Estimated by a model fitted to DFT

compound & method & work of separation [J m-2] \\
\hline
film of tetragonal YB₄(001) on tetragonal Pd₄S(001) & surrogate r2SCAN+rVV10 & 4.3 \\
film of orthorhombic LaRh(010) on cubic Co₂FeAl(110) & surrogate r2SCAN+rVV10 & 2.6 \\
film of tetragonal MnPt(101) on orthorhombic CrB(010) & surrogate r2SCAN+rVV10 & 4.3 \\
film of orthorhombic Te₂SO₇(010) on rhombohedral RbLaS₂(101̄4) & surrogate r2SCAN+rVV10 & 0.2 \\